Machine-learning estimates, not calculations

At the surrogate r2SCAN+rVV10 level, Pd13Te3(100) grown on Ca4Bi2O(001) (remark: this method failed a lab check: work of separation) shows a work of interfacial separation of 1.79 J/m^2.

At the surrogate r2SCAN+rVV10 level, Ta3B2(110) grown on PbSe(100) (remark: this method failed a lab check: work of separation) shows a work of interfacial separation of 2.51 J/m^2.

According to surrogate r2SCAN+rVV10, Fm-3m PtIn2(110) on Pbcn W2C(111) has a work of interfacial separation of 2.87 J/m^2.

According to surrogate r2SCAN+rVV10, PrB6(111) grown on Ti(10-11) has a work of interfacial separation of 3.77 J/m^2.